Surrogate-model predictions for possibly hypothetical materials (not simulated directly).

With ML-r²SCAN with HSE06 band edges, we obtain for Mg at the La position in La₃Ta₂NbO₁₂ (R3̄) (remark: further charges may be stable) a (0/1-) level's depth below the conduction band minimum of 3.92 eV. With ML-r²SCAN+U, we obtain for Na6Ga2(CO3)4(SeO4) (Fddd) a universal anisotropy factor A_U of 0.30.